Estimates, from a fitted model

For each compound: ML-estimated dielectric constant; ML-estimated ΔH_f [eV/atom]; ML-estimated highest phonon frequency [cm⁻¹]
LaNb4Ag3I2O20 20.8 -1.83 868
Ba1.9Eu0.1CoGe2Se7 10.7 -1.08 327
MgTaAlS5 17.4 -1.29 493
PrSc0.5Y0.5O3 24.1 -3.86 657
Sr3WN4 13.1 -1.09 923
Li3.12PO3.94Cl0.06 5.9 -2.71 1141
Mn2Mo4W3O24 11.1 -2.05 1013
AgTa0.37Nb0.63O3 377 -2.13 811
NiCa2F6 7.5 -3.54 504
Mg0.75Ni0.25V2O6 9.9 -2.44 987
KSb2.34Nb0.001O1.659 16.0 -1.05 488
tin monocarbide (SnC) 12.7 0.49 644
Y4Al4Ge3O18 11.0 -3.23 891
ZnScO(BO3) 12.2 -2.96 1199
Cs2Ag2.94Li0.06AlO4 9.4 -1.44 764
ZnBi2O4 23.6 -1.36 628
La2.2Nd0.8PO7 16.1 -3.62 980
K2Na4Zn2O5 8.8 -1.61 579
Nd3YAl4O12 19.4 -3.70 776
DyGeTaO6 19.6 -3.02 871
Pnma NdBiS3 39.3 -1.34 300
Zn2Si0.2Ge0.8O4 7.2 -2.03 900
Sr6Ag3P5O20 9.8 -2.76 1109
RbAlInP2HO9 7.4 -2.51 1825